Output of a DFT surrogate for known or invented materials (not calculations)

Compound  Theory  Remark  Result
non-crystalline Si0.5La0.45Ti0.05O1.521N0.169  an ML model of a learned potential  -  mass density (ρ) 4.49 g/cm^3
non-crystalline Ge12Ba12Se43S33  ML-DFT-r2SCAN  a learned potential made the glass  static relative permittivity 9.8